To the reader: each result here is what a machine-learned model estimates the named functional would give, not a calculation or measurement. Some random noise has been added.

The estimated r²SCAN functional places the segregation energy (energy change on moving the dopant from inside the semiconductor to its most stable interface site) for the C_Ge substitutional defect at the buried interface of La₅Si₃ (relaxed from COD 1531377)-covered Ge(001) (remark: an idealized interface) at -1.88 eV.
The estimated r2SCAN+rVV10 data give the relaxed work of adhesion for the Ir(111)/ilmenite-type ZnTiO₃(0001) stack with Ti at 1/2 monolayer coverage between the layers (remark: this method failed a lab check: a work of adhesion's change between two substrates) as 3.7 J/m².
If you need the complex binding energy (positive if bound) for neutral pair from neutral constituents for the Mo–P complex (Mo_i–P_O) in cubic yttrium oxide, estimated HSE gives 4.58 eV.
Estimated HSE predicts the binding energy (positive if they attract) (between neutral defects) for the Ge-Cu pair (Ge_Ga–Cuᵢ) in monoclinic Ga₂O₃ to be 0.0 eV.
When a Ta<sub>Ge</sub>-Ta<sub>i</sub> pair in germanium is treated with estimated HSE, the binding energy (positive if bound) for neutral pair from neutral constituents is 2.02 eV.
